Estimates for ideal, clean interfaces

ML-predicted r2SCAN+rVV10 gives SrTiO₃(110) [Pm3̄m] covered by Cu(100) [Fm3̄m] (remark: this method failed a lab check: work of separation) a work of separation of 1.1 J/m².
ML-predicted r2SCAN+rVV10 gives Ni(100) [Fm3̄m] covered by InTe(111) [Fm3̄m] a work of separation of 2 J/m².
ML-predicted r2SCAN+rVV10 predicts that CrB(010) [Cmcm] covered by HfB₂(112̄0) [P6/mmm] has a work of separation of 5.1 J/m².
ML-predicted r2SCAN+rVV10 gives P21/m Ir4Si5(001) on P63mc CdBr2(0001) [4H polytype] (remark: this method failed a lab check: work of separation) a work of separation of 0.3 J/m².
ML-predicted r2SCAN+rVV10 gives CoAl₂O₄(110) [Fd3̄m] covered by CuAu₃(110) [Pm3̄m] (remark: this method failed a lab check: work of separation) a work of separation of 1.5 J/m².
ML-predicted r2SCAN+rVV10 predicts that Pm-3m PdCu3(100) on Fd-3m Co3O4(100) (remark: this method failed a lab check: work of separation) has a work of separation of 2.6 J/m².
ML-predicted r2SCAN+rVV10 gives P42/mnm TiO2(100) on F-43m YNiBi(100) a work of separation of 1.5 J/m².
ML-predicted r2SCAN+rVV10 predicts that Fm-3m LaTe(100) on Fm-3m YSe(100) has a work of separation of 0.6 J/m².
ML-predicted r2SCAN+rVV10 gives NiAl(110) [Pm3̄m] covered by Nb₃B₄(101) [Immm] a work of separation of 3.5 J/m².
ML-predicted r2SCAN+rVV10 predicts that BaSiO₃(001) [P2₁2₁2₁] covered by TaNi₂(112) [I4/mmm] (remark: this method failed a lab check: work of separation) has a work of separation of 1.8 J/m².
ML-predicted r2SCAN+rVV10 gives Mg(101̄0) [P6₃/mmc] covered by Ta₂N(101̄0) [P3̄1m] a work of separation of 2.7 J/m².
ML-predicted r2SCAN+rVV10 gives Pm-3m ScPt(111) on Fm-3m Co2FeAl(100) a work of separation of 3.5 J/m².
ML-predicted r2SCAN+rVV10 gives P63/mmc PdTe(10-10) on R-3m CdCN2(01-12) (remark: this method failed a lab check: work of separation) a work of separation of 0.3 J/m².
ML-predicted r2SCAN+rVV10 predicts that Fm-3m ZrN(100) on C2 Ni5Ge3(100) has a work of separation of 3.1 J/m².
ML-predicted r2SCAN+rVV10 predicts that GeS(100) [Pnma] covered by PdCoO₂(0001) [R3̄m] (remark: this method failed a lab check: work of separation) has a work of separation of 2.9 J/m².
ML-predicted r2SCAN+rVV10 predicts that Cr₂AlC(0001) [P6₃/mmc] covered by NbRu(101) [P4/mmm] has a work of separation of 5.3 J/m².
ML-predicted r2SCAN+rVV10 predicts that PtSe₂(0001) [P3̄m1] covered by Ti₄O₅(101) [I4/m] has a work of separation of 2.3 J/m².
ML-predicted r2SCAN+rVV10 gives W₂B(101) [I4/mcm] covered by Ag₃Sn(001) [Pmmn] a work of separation of 2.7 J/m².
ML-predicted r2SCAN+rVV10 gives VH₂(110) [Fm3̄m] covered by Ti₂AlC(0001) [P6₃/mmc] a work of separation of 3.8 J/m².
ML-predicted r2SCAN+rVV10 gives HfO₂(111) [Fm3̄m] covered by AlN(0001)A [P6₃mc] a work of separation of 2.6 J/m².
ML-predicted r2SCAN+rVV10 gives Sc₂Te₃(001) [Fddd] covered by MgTe₂O₅(110) [Pbcn] a work of separation of 0.7 J/m².
ML-predicted r2SCAN+rVV10 gives the interface between In(101) and Mg-ended KMgF₃(001) (cubic perovskite type) (remark: this method failed a lab check: a work of adhesion's change between two substrates) a work of separation of 0.3 J/m².
ML-predicted r2SCAN+rVV10 predicts that Bi₂Te₂Se(0001) [R3̄m] covered by ScRh₃(111) [Pm3̄m] (remark: this method failed a lab check: work of separation) has a work of separation of 1.7 J/m².
ML-predicted r2SCAN+rVV10 predicts that Au(111) on Ta3N5(110) (pseudobrookite structure) (remark: this method failed its lab check) has a work of separation of 1 J/m².